ML estimates for known or invented materials (not calculations):

orthorhombic Sc3Mo2Ge4 (Pnma)
functional: ML-r²SCAN
plasma frequency: 1.64 eV

Se-Sb glass (13 at.% Sb, balance Se)
functional: ML-r2SCAN+rVV10
remark: a learned potential made the glass
modulus of elasticity in tension: 13.7 GPa

monolayer ZrS3 on HfTe2
functional: ML-r2SCAN+rVV10
work of adhesion W_adh for rigid separation: 0.26 J/m2

trigonal CaZn2As2(0001)/GeSe2(001) [P2_1/c] stack
functional: ML-r2SCAN+rVV10 with HSE06 band edges
valence band offset E_v(CaZn2As2) − E_v(GeSe2): 2.06 eV